Estimated by a model fitted to DFT

Crystal & Symmetry & Case & Method & Remark & Result \\
\hline
monoclinic HfO$_{2}$ & - & Ti–Co defect pair (Ti$_\text{Hf}$–Co$_\text{i}$) & estimated HSE06 hybrid DFT & - & binding energy of the complex ((Ti$_\text{Hf}$-Co$_\text{i}$)$^{×}$ formed from Ti$_\text{Hf}$′ + Co$_\text{i}^{•}$, positive = bound) 0.69 eV \\
beta-Si$_{3}$N$_{4}$ & P6$_{3}$/m, No. 176 & C–K defect pair (C$_\text{i}$–K$_\text{i}$) & surrogate HSE06 hybrid DFT & shallow levels aren't counted & (+/0) donor level below the conduction band 3.03 eV \\
4H-SiC & P6$_{3}$mc, No. 186 & Sc–Ta defect pair (Sc$_\text{Si}$–Ta$_\text{C}$) & ML-HSE06 hybrid DFT & shallow levels aren't counted & (2+/+) double donor level above the valence band 0.38 eV \\
α-Al$_{2}$O$_{3}$ & R$\bar{3}$c, No. 167 & Li–H defect pair (Li$_\text{Al}$–H$_\text{i}$) & ML-predicted HSE06 hybrid DFT & shallow levels aren't counted & (0/−) acceptor level below the conduction band 6.96 eV \\
diamond-cubic Ge & Fd$\bar{3}$m, No. 227 & Be–O defect pair (Be$_\text{i}$–O$_\text{i}$) & surrogate HSE06 hybrid DFT & - & binding energy of the complex ((Be$_\text{i}$-O$_\text{i}$)$^{••}$ formed from Be$_\text{i}^{••}$ + O$_\text{i}^{×}$, positive = bound) 0.58 eV \\
fluorite-type CoSi$_{2}$ & - & V$_\text{Si}$-mediated Cu$_\text{Si}$ diffusion & surrogate r2SCAN meta-GGA & - & migration barrier 1.68 eV \\
diamond cubic Si & - & interstitial Mn atom neighboring an interstitial vanadium atom & estimated HSE06 hybrid DFT & - & binding energy of the complex ((Mn$_\text{i}$-vanadium$_\text{i}$)$^{•}$ formed from Mn$_\text{i}^{×}$ + vanadium$_\text{i}^{•}$, positive = bound) 1.11 eV \\
wurtzite GaN & - & interstitial Pd diffusion, +3 charge state & ML-predicted HSE06 hybrid DFT & - & migration barrier 1.32 eV \\